Answer: the room-temperature ML-estimated electron affinity EA of BaEuPSe4 is 3.19 electronvolts.

Answer: the room-temperature ML-estimated forbidden gap of Na1.84Rb0.16SrSnS4 is 3.2 eV.